Surrogate-model predictions for known or invented materials.

Compound & Space group & Functional & Electron effective mass [electron masses] \\
\hline
Cs5CuBi2 & R-3m & ML-r²SCAN+rVV10 & 0.21 \\
Cs2CaZnBi2 & P-4m2, #115 & ML-r²SCAN+rVV10 & 0.13 \\
K3TlBr4 & I4/mmm, #139 & ML-r²SCAN+rVV10 & 0.5 \\
ordered Ca3Sb1.5As0.5 & P2_1/c, #14 & ML-r²SCAN+rVV10 & 0.7 \\